Estimates for ideal, clean interfaces

formula & functional & work of separation (WoS) [J/m^2] \\
\hline
Mg₂Sn(111) deposited on InSe(0001) (P-6m2) & ML-r2SCAN+rVV10 & 0.41 \\
Ti(0001) deposited on Sc₃InN(110) & ML-r2SCAN+rVV10 & 2.45 \\